Estimated by a model fitted to DFT

film of orthorhombic Pd<sub>3</sub>S (001) on orthorhombic ScGe (111)
functional: ML-estimated r2SCAN+rVV10
W<sub>sep</sub>: 2.65 J/m²

RuAl(110) on PtCoO2(01−12) (delafossite structure)
functional: ML-estimated r2SCAN+rVV10
remark: this method has passed no lab check, and failed one on pairs that react
W<sub>sep</sub>: 3 J/m²

Cmcm HfSi2(010) on I-4 ZnIn2Se4(100)
functional: ML-estimated r2SCAN+rVV10
remark: this method failed a lab check: work of separation
W<sub>sep</sub>: 1.32 J/m²

film of fcc Cu (110) on face-centered cubic Rh (100)
functional: ML-estimated r2SCAN+rVV10
W<sub>sep</sub>: 3.9 J/m²

Pm-3m VIr3(100) on Pna21 CdP2(100)
functional: ML-estimated r2SCAN+rVV10
remark: this method failed a lab check: work of separation
W<sub>sep</sub>: 2.99 J/m²

film of cubic TmAu (110) on β-Li<sub>3</sub>Sb (100)
functional: ML-estimated r2SCAN+rVV10
remark: this method failed a lab check: work of separation
W<sub>sep</sub>: 1.28 J/m²

Pm-3n W(111) on I41/amd YVO4(100)
functional: ML-estimated r2SCAN+rVV10
remark: this method failed a lab check: work of separation
W<sub>sep</sub>: 2.1 J/m²

film of 1T-PtTe<sub>2</sub> (0001) on orthorhombic YAlO<sub>3</sub> (110)
functional: ML-estimated r2SCAN+rVV10
remark: this method failed a lab check: work of separation
W<sub>sep</sub>: 0.38 J/m²

film of tetragonal Hf<sub>3</sub>Te<sub>2</sub> (001) on tetragonal Hf<sub>3</sub>Ge (100)
functional: ML-estimated r2SCAN+rVV10
W<sub>sep</sub>: 1.59 J/m²

film of face-centered cubic Ag (111) on L-Mg<sub>2</sub>NF (101)
functional: ML-estimated r2SCAN+rVV10
remark: this method failed a lab check: work of separation
W<sub>sep</sub>: 0.76 J/m²

film of rhombohedral Pt<sub>2</sub>Te<sub>3</sub> (0001) on InSe (0001) (P6<sub>3</sub>/mmc)
functional: ML-estimated r2SCAN+rVV10
remark: this method failed a lab check: work of separation
W<sub>sep</sub>: 0.31 J/m²

Fm-3m Al(111) on Fm-3m Rb2O(111)
functional: ML-estimated r2SCAN+rVV10
remark: this method failed a lab check: work of separation
W<sub>sep</sub>: 0.42 J/m²

film of hexagonal NiSb (0001) on cubic YPd<sub>3</sub> (111)
functional: ML-estimated r2SCAN+rVV10
W<sub>sep</sub>: 3.09 J/m²

film of tetragonal ZnF<sub>2</sub> (110) on cubic CeO<sub>2</sub> (110)
functional: ML-estimated r2SCAN+rVV10
W<sub>sep</sub>: 0.79 J/m²

film of TiAl3-type NbGa<sub>3</sub> (101) on cubic Nb<sub>3</sub>Ge (111)
functional: ML-estimated r2SCAN+rVV10
W<sub>sep</sub>: 3.86 J/m²

P6/mmm TaB2(10-11) on Fm-3m ScSb(100)
functional: ML-estimated r2SCAN+rVV10
W<sub>sep</sub>: 1.57 J/m²

film of orthorhombic CaNb<sub>2</sub>O<sub>4</sub> (011) on tetragonal SnO<sub>2</sub> (110)
functional: ML-estimated r2SCAN+rVV10
W<sub>sep</sub>: 2.26 J/m²

film of cubic K<sub>2</sub>PdCl<sub>6</sub> (111) on hexagonal Sc<sub>2</sub>O<sub>2</sub>S (0001)
functional: ML-estimated r2SCAN+rVV10
W<sub>sep</sub>: 0.48 J/m²

film of tetragonal Zr<sub>9</sub>S<sub>2</sub> (001) on α-V<sub>3</sub>S (110)
functional: ML-estimated r2SCAN+rVV10
W<sub>sep</sub>: 3.31 J/m²

film of tetragonal NbAs (001) on monoclinic In<sub>2</sub>Ge<sub>2</sub>O<sub>7</sub> (010)
functional: ML-estimated r2SCAN+rVV10
remark: this method failed a lab check: work of separation
W<sub>sep</sub>: 2.94 J/m²

P63/mmc Ho(0001) on Cmcm ScGe(001)
functional: ML-estimated r2SCAN+rVV10
W<sub>sep</sub>: 2.45 J/m²

film of anti-ThCr2Si2-type Gd<sub>2</sub>BiO<sub>2</sub> (001) on cubic TiIr<sub>3</sub> (110)
functional: ML-estimated r2SCAN+rVV10
W<sub>sep</sub>: 3.39 J/m²

film of tetragonal Nb<sub>3</sub>Si (110) on brownmillerite Ca<sub>2</sub>Al<sub>2</sub>O<sub>5</sub> (010)
functional: ML-estimated r2SCAN+rVV10
remark: this method failed a lab check: work of separation
W<sub>sep</sub>: 2.36 J/m²

film of cubic Ca (100) on trigonal HfTe<sub>2</sub> (0001)
functional: ML-estimated r2SCAN+rVV10
W<sub>sep</sub>: 1.32 J/m²

film of body-centered cubic Na (100) on tetragonal V<sub>3</sub>B<sub>2</sub> (100)
functional: ML-estimated r2SCAN+rVV10
W<sub>sep</sub>: 1.53 J/m²

film of cubic ErSb (100) on triclinic In<sub>4</sub>Sn<sub>3</sub>O<sub>12</sub> (001)
functional: ML-estimated r2SCAN+rVV10
remark: this method failed a lab check: work of separation
W<sub>sep</sub>: 1.69 J/m²

film of hexagonal Hf (0001) on cubic NbN (100)
functional: ML-estimated r2SCAN+rVV10
W<sub>sep</sub>: 3.87 J/m²

film of cubic TiC (100) on cubic TmAu (100)
functional: ML-estimated r2SCAN+rVV10
W<sub>sep</sub>: 2.76 J/m²

film of hexagonal WN (10-10) on orthorhombic PtGe (101)
functional: ML-estimated r2SCAN+rVV10
W<sub>sep</sub>: 1.11 J/m²

film of tetragonal NbRu (101) on hexagonal LiO (10-12)
functional: ML-estimated r2SCAN+rVV10
remark: this method failed a lab check: work of separation
W<sub>sep</sub>: 7.08 J/m²

CuPd (110)–CaTiO<sub>3</sub> (100) interface
functional: ML-estimated r2SCAN+rVV10
remark: this method failed a lab check: a work of adhesion's change between two substrates
W<sub>sep</sub>: 1.09 J/m²

Fd-3m YRh2(100) on Fm-3m YP(100)
functional: ML-estimated r2SCAN+rVV10
W<sub>sep</sub>: 2.14 J/m²